# A fitted model's guesses for real and hypothetical materials (not simulated directly)

When Ba in Mo at 500 K is calculated with ML-r2SCAN, the ΔG$_{seg}$ (bulk → GB) is -2.56 eV.
When Sr in the Pd matrix (T = 500 K) is calculated with ML-r2SCAN, the ΔG$_{seg}$ (bulk → GB) is -1.11 eV.
We ran ML-r2SCAN on Li in the Ag matrix (T = 450 K) and found that its ΔG$_{seg}$ (bulk → GB) is -0.09 eV.
When the Bi impurity in HCP Co at T = 500 K is calculated with ML-r2SCAN, the ΔG$_{seg}$ (bulk → GB) is -0.96 eV.
When N in the Ni matrix (T = 500 K) is calculated with ML-r2SCAN, the ΔG$_{seg}$ (bulk → GB) is -0.89 eV.
We ran ML-r2SCAN on Zr in the Ru matrix (T = 850 K) and found that its ΔG$_{seg}$ (bulk → GB) is -0.61 eV.
We ran ML-r2SCAN on Li in the Ir matrix (T = 650 K) and found that its ΔG$_{seg}$ (bulk → GB) is -0.36 eV.
When Co in the Pd matrix (T = 450 K) is calculated with ML-r2SCAN, the ΔG$_{seg}$ (bulk → GB) is -0.17 eV.
When Cd in the Cu matrix (T = 900 K) is calculated with ML-r2SCAN, the ΔG$_{seg}$ (bulk → GB) is -0.49 eV.
When Rh in Ti at 400 K is calculated with ML-r2SCAN, the ΔG$_{seg}$ (bulk → GB) is -0.51 eV.
We ran ML-r2SCAN on Pd in the Ta matrix (T = 550 K) and found that its ΔG$_{seg}$ (bulk → GB) is -0.54 eV.
When Pd in the Co matrix (T = 450 K) is calculated with ML-r2SCAN, the ΔG$_{seg}$ (bulk → GB) is -0.32 eV.
When the Sr impurity in HCP Co at T = 550 K is calculated with ML-r2SCAN, the ΔG$_{seg}$ (bulk → GB) is -1.87 eV.
When Re in the Pd matrix (T = 900 K) is calculated with ML-r2SCAN, the ΔG$_{seg}$ (bulk → GB) is -0.16 eV.
We ran ML-r2SCAN on Sn in Cu at 450 K and found that its ΔG$_{seg}$ (bulk → GB) is -0.63 eV.
We ran ML-r2SCAN on Be in the Cu matrix (T = 900 K) and found that its ΔG$_{seg}$ (bulk → GB) is -0.39 eV.
We ran ML-r2SCAN on Se in Ni at 900 K and found that its ΔG$_{seg}$ (bulk → GB) is -0.88 eV.
When Mn in Au at 500 K is calculated with ML-r2SCAN, the ΔG$_{seg}$ (bulk → GB) is -0.05 eV.
We ran ML-r2SCAN on Pb in the Ag matrix (T = 750 K) and found that its ΔG$_{seg}$ (bulk → GB) is -0.28 eV.
We ran ML-r2SCAN on Nb in the Au matrix (T = 500 K) and found that its ΔG$_{seg}$ (bulk → GB) is -0.21 eV.
We ran ML-r2SCAN on Mn in Mo at 700 K and found that its ΔG$_{seg}$ (bulk → GB) is -0.38 eV.
We ran ML-r2SCAN on Pt in the Al matrix (T = 900 K) and found that its ΔG$_{seg}$ (bulk → GB) is -0.55 eV.
We ran ML-r2SCAN on La in the Mo matrix (T = 750 K) and found that its ΔG$_{seg}$ (bulk → GB) is -2.14 eV.
When Bi in the W matrix (T = 900 K) is calculated with ML-r2SCAN, the ΔG$_{seg}$ (bulk → GB) is -2.30 eV.
When Ba in the Ti matrix (T = 450 K) is calculated with ML-r2SCAN, the ΔG$_{seg}$ (bulk → GB) is -0.65 eV.
When Ga in the Cu matrix (T = 650 K) is calculated with ML-r2SCAN, the ΔG$_{seg}$ (bulk → GB) is -0.23 eV.
We ran ML-r2SCAN on As in the Cu matrix (T = 500 K) and found that its ΔG$_{seg}$ (bulk → GB) is -0.62 eV.
When W in Pt at 700 K is calculated with ML-r2SCAN, the ΔG$_{seg}$ (bulk → GB) is -0.03 eV.
We ran ML-r2SCAN on Mo in the Al matrix (T = 800 K) and found that its ΔG$_{seg}$ (bulk → GB) is -0.33 eV.
When Br in the Al matrix (T = 700 K) is calculated with ML-r2SCAN, the ΔG$_{seg}$ (bulk → GB) is -1.61 eV.
We ran ML-r2SCAN on O in the Ni matrix (T = 850 K) and found that its ΔG$_{seg}$ (bulk → GB) is -1.27 eV.
When Sn in the Ag matrix (T = 650 K) is calculated with ML-r2SCAN, the ΔG$_{seg}$ (bulk → GB) is -0.14 eV.